Estimated by a model fitted to DFT

Crystal	Theory	Remark	Work of separation W$_{sep}$ [J/m^2]
BaTe$_2$(101)/MoO$_3$(100)	estimated r2SCAN+rVV10	-	0.62
MoP(10-11)/NbGe$_2$(0001)	estimated r2SCAN+rVV10	-	3.8
TiTe$_2$(0001)/fcc Co(100)	estimated r2SCAN+rVV10	-	1.31
InGaO$_3$(10-12)/SnSe$_2$(0001)	estimated r2SCAN+rVV10	-	0.38
RhSi(110)/YRh$_2$(110)	estimated r2SCAN+rVV10	-	3.79
Pna21 CdP2(100) on R-3m CaCN2(01-12)	estimated r2SCAN+rVV10	-	0.66
Li$_2$AgSb(110)/SiC$_2$N$_4$(110)	estimated r2SCAN+rVV10	-	0.79
LuNbO$_4$(010)/MgSiN$_2$(010)	estimated r2SCAN+rVV10	-	2.66
ScS(100)/Rh$_2$O$_3$(100)	estimated r2SCAN+rVV10	this method failed a lab check: work of separation	3.09
Ti$_3$InN(110)/Au(100)	estimated r2SCAN+rVV10	-	4.01
SrPd$_5$(10-10)/hexagonal ZnS(10-10) [4H polytype]	estimated r2SCAN+rVV10	this method failed a lab check: work of separation	1.49
TaRu(111)/Pd$_3$S(111)	estimated r2SCAN+rVV10	-	4.57
Ag$_2$ZnSnS$_4$(001)/Cs$_2$PbCl$_6$(100)	estimated r2SCAN+rVV10	-	0.38
Y$_3$Ge$_4$(001)/Mo(111)	estimated r2SCAN+rVV10	-	3.34
Rh$_2$P(100)/ZrMo$_2$O$_8$(001)	estimated r2SCAN+rVV10	this method failed a lab check: work of separation	1.47
Fm-3m ScS(100) on Pm-3m MgPd(111)	estimated r2SCAN+rVV10	-	1.84
YIr$_2$(100)/TiAl(110)	estimated r2SCAN+rVV10	-	4.05
Pt$_2$Ge(10-11)/TiRu(100)	estimated r2SCAN+rVV10	-	4.85
MgTe$_2$O$_5$(001)/BAs(110)	estimated r2SCAN+rVV10	-	0.31
trigonal SiO$_2$(10-11)/CdF$_2$(111)	estimated r2SCAN+rVV10	-	2.19
MgB$_2$(0001)/Co$_2$Al$_9$(101)	estimated r2SCAN+rVV10	-	4.08
LaMg$_2$(111)/Pt(111)	estimated r2SCAN+rVV10	-	4.31
Sn(100) on ScPO4(100) (zircon structure)	estimated r2SCAN+rVV10	this method failed a lab check: a work of adhesion's change between two substrates	0.4
Mg(0001)/Ba$_3$As$_2$O$_8$(0001)	estimated r2SCAN+rVV10	this method failed a lab check: work of separation	0.35
Fdd2 PtF4(110) on Fdd2 PdF4(110)	estimated r2SCAN+rVV10	-	1.61
P-6m2 TaN(10-10) on P6/mmm BaAg5(10-10)	estimated r2SCAN+rVV10	-	1.71
Pnma SrCaGe(001) on P212121 ZnO2H2(010)	estimated r2SCAN+rVV10	-	1.93
Mo$_3$Ge(100)/InBi(001)	estimated r2SCAN+rVV10	-	2.11
PbS(100)/Zn$_2$SnO$_4$(010) [spinel (110)]	estimated r2SCAN+rVV10	-	1.12
ScAl$_3$(110)/Ti$_3$Al(20-21)	estimated r2SCAN+rVV10	-	3.06
R-3c NdAlO3(0001) on P42/mnm TiO2(101)	estimated r2SCAN+rVV10	-	1.97
Ba$_5$Nb$_4$O$_{15}$(0001)/ZnGa$_2$O$_4$(111)	estimated r2SCAN+rVV10	-	2.08